Estimated by a model fitted to DFT

Task: estimate the estimated DFT-HSE06 result for a pair made of substitutional Sr on the Zn site and vanadium in an interstitial position in wurtzite ZnO.
Answer: complex binding energy for neutral defects (positive if bound) 0.16 eV

Task: estimate the ML-predicted HSE06 result for a complex of Ge replacing an Al atom and P substituting for Al in rhombohedral LaAlO3 (R-3c).
Answer: binding energy in the neutral charge state 0.16 eV